Calculated results with some random noise added

Crystal  Space group  System  Theory  Remark  Binding energy for (Sc(Hf)-Sc(Hf))• from Sc(Hf)× + Sc(Hf)• (> 0 is attractive) [eV]
monoclinic HfO₂  P2₁/c  Sc-for-Hf substitution complexed with a Sc-for-Hf substitution  approximate hybrid DFT (HSE06)  the host may rearrange around Sc_Hf–Sc_Hf(+1); the host may rearrange around Sc_Hf(+1)  1.8